Machine-learning estimates, not calculations

film of Y(0001) on fluorite-type BaF2(110) by ML-predicted r²SCAN+rVV10 (remark: this method failed a lab check: a work of adhesion's change between two substrates) => work of separation 0.83 J/m²